Estimated by a model fitted to DFT

P6₃/mmc Er(0001)/P6₃mc PbI₂(0001) [4H polytype] interface / ML-predicted r²SCAN+rVV10 (remark: this method failed a lab check: work of separation) / work of separation: 1.43 J/m^2
P4̄m2 AlInAs₂(001) [zincblende (100)]/P4̄m2 AlInP₂(100) [zincblende (110)] interface / ML-predicted r²SCAN+rVV10 / work of separation: 0.92 J/m^2
film of Pb(111) on PdSi(111) / ML-predicted r²SCAN+rVV10 (remark: this method has passed no lab check, and failed one on pairs that react) / work of separation: 1.38 J/m^2
P6̄2m TaN(101̄1)/Pnnm NiSb₂(010) interface / ML-predicted r²SCAN+rVV10 / work of separation: 1.75 J/m^2
Pm-3m LuPd(110) on P4/nmm TaMoN(001) / ML-predicted r²SCAN+rVV10 / work of separation: 1.91 J/m^2
Pm3̄m SrMg(110)/Fddd SrN₆(011) interface / ML-predicted r²SCAN+rVV10 (remark: this method failed a lab check: work of separation) / work of separation: 0.75 J/m^2
Fm3̄m Rh(111)/P6/mmm YB₂(101̄1) interface / ML-predicted r²SCAN+rVV10 / work of separation: 4.2 J/m^2
I4̄ Zr₃Te(100)/Pm3̄m Cu₃Au(100) interface / ML-predicted r²SCAN+rVV10 / work of separation: 2.94 J/m^2
P4/mmm FeNi(100)/P6̄m2 LiPd(0001) interface / ML-predicted r²SCAN+rVV10 / work of separation: 3.73 J/m^2
R3̄m B₆O(0001)/I4/mmm BaO₂(001) interface / ML-predicted r²SCAN+rVV10 / work of separation: 2.43 J/m^2
Fd-3m LaMg2(100) on P42/mnm TiO2(100) / ML-predicted r²SCAN+rVV10 (remark: this method failed a lab check: work of separation) / work of separation: 2.43 J/m^2
I4/mmm Sr3Ti2O7(001) on P63/mmc WS2(0001) / ML-predicted r²SCAN+rVV10 / work of separation: 0.43 J/m^2
C2/c Ba₂ZnO₃(001)/R3̄ CaSnO₃(011̄2) interface / ML-predicted r²SCAN+rVV10 / work of separation: 1.37 J/m^2
Pm-3n Nb3Pt(111) on P63/mmc La(0001) / ML-predicted r²SCAN+rVV10 / work of separation: 3.23 J/m^2
Ni(111) on Mo2N(101) (anti-anatase structure) / ML-predicted r²SCAN+rVV10 (remark: this method has passed no lab check, and failed one on pairs that react) / work of separation: 3.68 J/m^2
film of Cu(111) on NbC(110) / ML-predicted r²SCAN+rVV10 (remark: this method has passed no lab check, and failed one on pairs that react) / work of separation: 3.38 J/m^2